Read every value below as a machine-learned estimate of what the stated method would give, not as a calculation or measurement. Some random noise has been added.

We consider a pair made of a substitutional La impurity and a substitutional Pd impurity in silicon-I, for which the estimated HSE06 binding energy for neutral pair from neutral constituents (energy cost of separating the pair) is 2.1 eV.
For the relaxed film-substrate work of separation for an overlayer of Ir(001) on LaAlO$_3$(11$\bar{2}$0) with F at a coverage of 0.19 ML at the buried interface (remark: not checked against measurements), the estimated r2SCAN value is about 1.30 J/m2.
The table lists the estimated r2SCAN work of separation for Ag(001) deposited over 5.7e14 Cr atoms per square centimetre on W-terminated WC(0001) (remark: not checked against measurements) as 2.38 J/m2.
Question: For the Pt interstitial at the SiGe(110) face beneath a layer of ScNi$_5$ (relaxed from COD 1523295) (remark: an idealized interface), what is the segregation energy (energy change on moving the dopant from inside the semiconductor to its most stable interface site) in estimated r2SCAN? Answer: -2.0 eV.
For a vacancy on the O sublattice neighboring the Ni interstitial in cubic Sc2O3, the estimated HSE06 E_bind for neutral defects (isolated defects minus complex) is about 2.6 eV.
Next is Ca(001) on ScB$_2$(10$\bar{1}$1) with an amount of O equivalent to 0.38 ML trapped beneath the film (remark: this method has passed no lab check, and failed one on pairs that react), where estimated r2SCAN+rVV10 puts the interfacial work of separation at 1.8 J/m2.
Q: What is the estimated HSE06 E_bind for neutral pair from neutral constituents (isolated defects minus complex) for a Pt-on-Si substitution next to an As-on-Ge substitution in zincblende Si0.5Ge0.5 (F-43m, alloy with ordered site occupancy)? A: 1.7 eV.
Result for a single Sc interstitial at an interface site in the LaB$_6$ (relaxed from COD 2104747)/Si(001) stack (remark: an idealized interface), estimated r2SCAN level, segregation energy (energy change on moving the dopant from inside the semiconductor to its most stable interface site): about -1.8 eV.
According to estimated r2SCAN, the segregation energy (best interface site versus semiconductor bulk, negative values favour pile-up) for one As atom in place of a host Si atom at the junction of Y$_2$Au and Si(001) (remark: an idealized interface) equals -1.0 eV.
In estimated r2SCAN, the relaxed work of separation (cost per unit area of detaching the film, with the impurity on the more favourable face) associated with Cu(111) in contact with LaGaO$_3$(100) across an interface containing an amount of F equivalent to 0.59 ML (remark: not checked against measurements) is 1.4 J/m2.
System: substitutional In on the Ge site at an interface site in the YC$_2$/Ge(111) stack (remark: an idealized interface); functional: estimated r2SCAN; minimum segregation energy (interface minus semiconductor interior, at the most favourable site): about -0.9 eV.
